Neural-network predictions for possibly hypothetical materials (not calculations).

Na2BaNpF8 in I-4m2
functional: ML-r²SCAN
ΔE to next VB (same spin): 0.01 eV

monoclinic CoKF4 in C2
functional: ML-r2SCAN+U
ΔE to next VB (same spin): 0.03 eV

RbHoMnTe3As4S6 in Cmcm
functional: ML-r2SCAN+rVV10
ΔE to next VB (same spin): 0.02 eV

rhombohedral Pr2Fe2O3As2 in R32
functional: ML-r²SCAN
ΔE to next VB (same spin): 0.11 eV

Sr2GaRuO6 in Fm-3m
functional: ML-r²SCAN
ΔE to next VB (same spin): 0.28 eV

monoclinic NiTe3O9 in Cc
functional: ML-r2SCAN+U
ΔE to next VB (same spin): 0.04 eV

triclinic NaUZn7Cd3Cl22 in P-1
functional: ML-r2SCAN+rVV10
ΔE to next VB (same spin): 0.05 eV

Cs16V7Ag7WBr48 in P-1
functional: ML-r2SCAN+U+rVV10
ΔE to next VB (same spin): 0.02 eV

orthorhombic RbNiZrF7 in Cmcm
functional: ML-r2SCAN+U
ΔE to next VB (same spin): 0.00 eV

monoclinic Mn16V2CdO23 in C2
functional: ML-r2SCAN+U
ΔE to next VB (same spin): 0.02 eV

tetragonal NaZn2RuF9 in P4122
functional: ML-r²SCAN
ΔE to next VB (same spin): 0.00 eV

monoclinic Ag6Mo3Br8Cl4F6 in P21
functional: ML-r2SCAN+U+rVV10
ΔE to next VB (same spin): 0.01 eV

triclinic Cs2UF4Cl2 in P-1
functional: ML-r2SCAN+U
ΔE to next VB (same spin): 0.03 eV

orthorhombic K2SrFe(NO2)6 in Fmmm
functional: ML-r²SCAN
ΔE to next VB (same spin): 0.38 eV

triclinic CuBi6O4(SbO4)4 in P-1
functional: ML-r²SCAN
ΔE to next VB (same spin): 0.27 eV

Fr6CuHgF14 in P1
functional: ML-r²SCAN
ΔE to next VB (same spin): 0.48 eV